Values estimated by a neural network (not calculations).

Q: What does ML-r²SCAN+rVV10 give for amorphous Zn72Sn18Ge10 oxide (remark: a learned potential made the glass)?
A: The mean coordination of the cations is 4.57.

Task: estimate the ML-r²SCAN+rVV10 result for amorphous Hf54B33Se13 oxide (remark: a learned potential made the glass).
Answer: mean coordination of the cations 5.08